Task: estimate the ML-r2SCAN with HSE06 band edges result for the point defect Al<sub>Zr</sub> in ZrPbO<sub>3</sub> [Pbam, #55] (remark: further charges may be stable).
Answer: trap level E<sub>t</sub> − E<sub>v</sub> (0/-) 0.43 eV